Estimated by a model fitted to DFT

Q: What does surrogate r2SCAN+rVV10 give for I4/mmm Pt2Si(112) on Cmcm TiSi2(010)?
A: The W_sep is 3.21 J m⁻².

Task: estimate the surrogate r2SCAN+rVV10 result for Pmc21 AlInN2(010) [wurtzite (10-10)] on I4/mcm CsN3(101).
Answer: W_sep 0.67 J m⁻²

Task: estimate the surrogate r2SCAN+rVV10 result for Cmcm CaAg(001) on Fm-3m Fe3Si(110).
Answer: W_sep 2.13 J m⁻²

Task: estimate the surrogate r2SCAN+rVV10 result for LaS(100) [Fm-3m] on Sr(10-11) [P63/mmc].
Answer: W_sep 0.89 J m⁻²

Task: estimate the surrogate r2SCAN+rVV10 result for HfB2(10-11) [P6/mmm] on Ba3SnO(110) [Pm-3m].
Answer: W_sep 1.3 J m⁻²

Task: estimate the surrogate r2SCAN+rVV10 result for Mo3B2(110) [P4/mbm] on HfS3(001) [P21/m] (remark: this method failed a lab check: work of separation).
Answer: W_sep 3.49 J m⁻²

Task: estimate the surrogate r2SCAN+rVV10 result for Bi2Te2S(0001) [R-3m] on Si3N4(10-10) [P63/m].
Answer: W_sep 0.66 J m⁻²